SiPOxNy glass (Si:P = 94:6, O:N = 34:66) by ML-r²SCAN (remark: a learned potential made the glass) → low-frequency dielectric constant 7.06
Na6CaMnCdTe6 (Cm) by ML-r2SCAN+rVV10 → predicted band gap 2.12 eV
ScBeAlSiN4 (Pc, #7) by ML-HSE → ΔH_f -1.38 eV per atom
Ta6Re9C11 (Imm2) by ML-r²SCAN (remark: without LO-TO splitting) → maximum zone-center phonon frequency (no LO-TO splitting) 734 cm⁻¹